Estimates, from a fitted model

# ML-estimated band gap [electronvolts]; ML-estimated melting point T_m [K]
ZnC2(SN)2: 4.17 564
Na0.4K0.6AsSe2: 1.89 676
Pr2TeSe2 (R-3m): 1.79 1798
Ga0.96Mn0.04N: 2.96 2214
Al1.97ZnIn0.03Se4: 3.34 1519
EuLa2ZnS5: 2.00 1702
SrMoN2: 0.83 1968
Pb3AsClO4: 3.06 993
CuGe0.9Si0.1O3: 3.49 1413
tetragonal ZnIF (P4/nmm, No. 129): 4.24 818
Zn0.82Mn0.18Ga2Se4: 2.41 1328
TlInTe1.8Se1.2: 0.95 830
monoclinic Te0.8W0.2O3 (P2_1/c, No. 14): 3.14 1220
Cs2KScI6: 2.99 923
BiS0.94Se0.06Br: 1.85 779
Cu5W21S23: 1.17 1608